Learned estimates of DFT results for materials that may not exist (not calculations).

According to ML-r2SCAN with hybrid band edges, a-Nd0.9Ge0.1O1.45/4H-SiC (remark: a learned potential made the glass; this method failed a lab check; 4f levels left out) has an electron barrier from 4H-SiC into Nd0.9Ge0.1O1.45 of -0.09 eV.
According to ML-DFT (r2SCAN), a (211)-oriented tetragonal NbNaRb2O4 surface (P4/mmm) has a valence band maximum below the vacuum level of 3.79 eV.
According to ML-r2SCAN+rVV10 with HSE06 band edges, NiSb(10-11) on top of ZnGa2Te4(100) (remark: this method failed a lab check) has an n-SBH of 1.09 eV.
According to ML-r2SCAN+U, orthorhombic In2ZnMn3As3O15 (Pnma) (remark: without LO-TO splitting) has a top zone-centre optical mode of 890 cm⁻¹.
According to ML-r2SCAN+rVV10, amorphous Ti–Ge–O (21 at.% Ti, 12.3 at.% Ge and 66.7 at.% O) (remark: a learned potential made the glass) has a ΔE_form of -2.69 eV per atom.
At the ML-r2SCAN+rVV10 level, a RbLuSe2(10-14)/cubic CdSe(110) junction (remark: this method failed a lab check) shows an interface separation energy of 0.50 J/m^2.
At the ML-DFT (r2SCAN) level, monoclinic Mg(N3)2 (magnesium diazide) (C2) shows a low-frequency dielectric constant of 4.89.
At the ML-DFT (r2SCAN) level, a (100)-oriented tetragonal MoRbKS2O2 surface (I4_1/amd) shows a surface energy σ of 0.19 J/m^2.
According to ML-DFT (r2SCAN), monoclinic Sm4N2Te2S (C2/m) has a shear elastic modulus of 32.6 GPa.
At the ML-r2SCAN+rVV10 level, tetragonal RuSc3Br4 (I4_1/a) shows a shear elastic modulus of 14.2 GPa.
At the ML-DFT (r2SCAN) level, BaZnIrO5 (P42/m) shows an average electron effective mass of 2.75 mₑ.
According to ML-HSE06 + spin-orbit coupling, In0.75Al0.25As/Zn0.9375Mg0.0625Se on InP(110) (remark: this method failed a lab check) has a hole barrier from In0.75Al0.25As into Zn0.9375Mg0.0625Se of 0.86 eV.
According to ML-DFT (r2SCAN), orthorhombic Rb2BaSrTe4Pt2Se2 (Cmcm) (remark: without LO-TO splitting) has a top zone-centre optical mode of 215 cm⁻¹.
According to ML-hybrid DFT (HSE06), Br substituting for S in tetragonal PdS (palladium monosulfide) (P4_2/m) (remark: further charges may be stable) has an E(+1/0) - E_VBM of 0.81 eV.
According to ML-DFT (r2SCAN), monoclinic NiYSbSeO4 (Pm) has an estimated bandgap of 0.80 eV.
At the ML-DFT (r2SCAN) level, cubic Pt3In6Al3Sc5Zr4 (F-43m) shows a bulk modulus B0 of 105 GPa.
According to ML-r2SCAN+rVV10, Bi3TeI3Cl4 (P3m1) has a formation energy from the elements of -0.80 eV per atom.
According to ML-r2SCAN+rVV10 with HSE06 band edges, Ni3Se2(10-11) on top of CdBr2(0001) [4H polytype] (remark: this method failed a lab check) has an n-SBH of 0.52 eV.
According to ML-r2SCAN+rVV10 with HSE06 band edges, the Fe(110)/LiTaO3(10−10) interface has an n-SBH of 1.13 eV.
At the ML-DFT (r2SCAN) level, Fe5Al3 (Cmmm) shows an intrinsic resistivity at 300 K of 25.0 micro-ohm cm.
According to ML-DFT (PBEsol), orthorhombic La4MgCo3 (Imma) has a shear elastic modulus of 17.1 GPa.
According to ML-r2SCAN+rVV10, orthorhombic Ga2Ba4O7 (Cmcm) has an average electron effective mass of 0.47 mₑ.
At the ML-DFT (r2SCAN) level, the interface between La3Sn7 and c-BN(001) shows an areal energy density of the interface of 3.38 J/m^2.
At the ML-r2SCAN+rVV10 level, amorphous Ta–La–Zr–O (16.3 at.% Ta, 8.3 at.% La, 7.4 at.% Zr and 68 at.% O) (remark: a learned potential made the glass) shows a dens. of 7.06 g/cc.